ML estimates for known or invented materials (not calculations)

[ML-r2SCAN+U] RbU(BO3)2 (space group R-3, #148): Curie Weiss temperature = -4 K
[ML-r²SCAN] La3InGa2 (space group P4/mmm, #123): elastic constant (C13) = 45 GPa
[ML-r²SCAN] Hf3Sc2In9 (space group I4/m): interband ε2 (1 eV) = 35.3
[ML-r²SCAN] BaMgAg2Ga (space group Imm2, #44): interband ε2 (0.75 eV) = 45.0
[ML-r²SCAN] Ti8MoC6Sb2 (space group Pc, #7): permittivity at 633 nm (ε1) = 0.6
[ML-r2SCAN shifted to the HSE06 gap] BaSrZnP2 (space group Cmc21): refractive index at 589 nm (along c) = 3.45
[ML-HSE06, of the electrons alone, at long wavelengths] Hf3ZrMn4O16 (space group I4/mcm, #140): birefringence = 0.083
[ML-r²SCAN] Li3Rh2Ge (space group P-3m1, #164): states at Fermi level with spin-orbit coupling = 0.228 per eV per atom